Machine-learning estimates, not calculations

According to ML-estimated r2SCAN+rVV10, P63/mcm Sc5Si3(0001) on Fm-3m Ir(111) has an interfacial work of separation of 4.62 J m⁻². According to ML-estimated r2SCAN+rVV10, the Hf5Ge3 (10-10)/CdZnTe2 (100) [zincblende (110)] interface (remark: this method failed a lab check: work of separation) has an interfacial work of separation of 1.87 J m⁻². At the ML-estimated r2SCAN+rVV10 level, the NaLuS2 (10-14)/Bi2GeO5 (100) interface shows an interfacial work of separation of 1.12 J m⁻². According to ML-estimated r2SCAN+rVV10, the Ti5Si3 (10-10)/Bi4Ge3O12 (110) interface (remark: this method failed a lab check: work of separation) has an interfacial work of separation of 3.36 J m⁻². At the ML-estimated r2SCAN+rVV10 level, the Au (111)/ZnCl2 (100) interface (remark: this method failed a lab check: work of separation) shows an interfacial work of separation of 0.72 J m⁻². According to ML-estimated r2SCAN+rVV10, the WC (10-10)/TiH2 (101) interface has an interfacial work of separation of 3.64 J m⁻². At the ML-estimated r2SCAN+rVV10 level, the FeCo (110)/BaH2 (100) interface (remark: this method failed a lab check: work of separation) shows an interfacial work of separation of 1.65 J m⁻². At the ML-estimated r2SCAN+rVV10 level, the MoC (11-20)/Cu (100) interface shows an interfacial work of separation of 3.4 J m⁻². At the ML-estimated r2SCAN+rVV10 level, the Li2S (110)/LaInO3 (001) interface shows an interfacial work of separation of 1.31 J m⁻². According to ML-estimated r2SCAN+rVV10, R-3m PdCoO2(01-15) on P6222 NbSi2(0001) has an interfacial work of separation of 3.27 J m⁻². At the ML-estimated r2SCAN+rVV10 level, the Cr3C (010)/Sr2TiO4 (110) interface (remark: this method failed a lab check: work of separation) shows an interfacial work of separation of 2.28 J m⁻². According to ML-estimated r2SCAN+rVV10, the Cu (100)/cubic ZrO2 (111) interface (remark: this method failed a lab check: work of separation) has an interfacial work of separation of 1.03 J m⁻². According to ML-estimated r2SCAN+rVV10, the MgGeAs2 (110)/rhombohedral BaTiO3 (11-20) interface has an interfacial work of separation of 1.19 J m⁻². According to ML-estimated r2SCAN+rVV10, C2/c Pd5B2(100) on P-3m1 Ta2C(10-10) has an interfacial work of separation of 4.9 J m⁻². At the ML-estimated r2SCAN+rVV10 level, TiAl(101) on Ta2O5(110) (B-type pentoxide structure) (remark: this method failed a lab check: a work of adhesion's change between two substrates) shows an interfacial work of separation of 1.65 J m⁻². According to ML-estimated r2SCAN+rVV10, the Hf (0001)/Ga2Te5 (101) interface (remark: this method failed a lab check: work of separation) has an interfacial work of separation of 2.85 J m⁻².